Surrogate-model predictions

{"formula": "ZrO2", "sg": "P4_2/nmc, no. 137", "case": "migration of the Se_O–v_O pair, tetragonal, q = 0", "xc": "estimated r2SCAN meta-GGA", "migration barrier [eV]": 2.97}